Machine-learning estimates for known or invented materials.

According to ML-HSE06 + SOC, InP0.1875As0.8125/In0.125Ga0.875As0.6875Sb0.3125, (001) orientation, at the in-plane lattice constant of InP (remark: this method failed a lab check) has a conduction band offset (In0.125Ga0.875As0.6875Sb0.3125 relative to InAs0.8125P0.1875) of 0.33 eV. At the ML-r2SCAN with HSE06 band edges level, substitutional manganese on the fluorine site (MnF) in BaZnGaF7 (space group P21/c) (remark: further charges may be stable) shows a (-1/0) defect level above the top of the valence band of 5.60 eV. At the ML-DFT (r2SCAN) level, RbSnF3 (space group R3m) shows a r2SCAN electronic dielectric constant of 2.60. According to ML-r2SCAN+rVV10, BL NbMoTe4 (remark: this method failed a lab check) has a W_sep of 0.374 J/m2. According to ML-r2SCAN+rVV10, bilayer NaF(H2O)2 (remark: this method failed a lab check) has a W_sep of 0.551 J/m2. At the ML-DFT (r2SCAN) level, a Nb2Be(101) slab (space group I4/mcm) shows a work function of 3.83 eV. At the ML-DFT (PBEsol) level, Sc2CrIr (space group P4/mmm) shows a bulk modulus of 124 GPa. At the ML-r2SCAN+rVV10 level, I4/mcm Cr5B3(001) on I41/amd Mo2N(100), fit 2 (remark: this method failed a lab check) shows an ideal work of separation of 5.26 J/m2. According to ML-r2SCAN+rVV10, SrCa2As6S12 (space group P-1) has an effective mass (holes) of 1.78 m₀. According to ML-DFT (r2SCAN), a neutral sulfur-site vacancy (VS) in La3BiS3 (space group R3c) (under sulfur-rich conditions) has an E_f of 4.48 eV. According to ML-hybrid DFT (HSE06), a ZnTiAs2O6(0001) slab (space group P63/mcm) (from the bulk band edges) has an ionization potential of 6.60 eV. According to ML-DFT (r2SCAN), La at infinite dilution in copper has a solution energy relative to the elemental solute of 2.32 eV. At the ML-r2SCAN on a learned potential's paths level, Y migration by the vacancy mechanism in Y3TaO7 (space group C2221) (charge: 3, path: the easiest) shows a diffusion energy barrier of 2.41 eV. At the ML-r2SCAN+rVV10 level, a ThRu2(10-10) slab (space group P6/mmm) shows a surface energy σ of 2.17 J/m2. At the ML-r2SCAN+rVV10 level, the Pm-3m SrTiO3(110)/I4/mmm Ba4As2O(001) interface (remark: this method failed a lab check) shows an ideal work of separation of 0.72 J/m2. At the ML-r2SCAN+rVV10 level, La6Mn5Ga3Si7 (space group Immm) shows an estimated bandgap energy of 0.00 eV. At the ML-DFT (r2SCAN) level, Y2Pt3Al5 (space group Ibam) shows a bulk modulus of 127 GPa. At the ML-DFT (r2SCAN) level, TiVN2 (space group P42/n) shows a bulk modulus of 252 GPa. According to ML-hybrid DFT (HSE06), Rb9AlTe2F8 (space group P-3m1) has a formation energy of -2.47 eV per atom. At the ML-r2SCAN+U level, Rb2CuFeF6 (space group Fm-3m) shows an electron effective mass m* of 3.2 m₀. At the ML-r2SCAN+rVV10 level, CaAs3 (space group Pmma) shows a plasma frequency of 2.77 eV. According to ML-DFT (r2SCAN), Rh2IrAl3 (space group P21/m) has a shear modulus G of 107 GPa. According to ML-DFT (r2SCAN), the InAs(110)/HfNi2Ga interface has an interface energy per unit area of 0.53 J/m2. At the ML-r2SCANh level, Li3Ca2USe6 (space group P-1) shows a static k value of 15.7.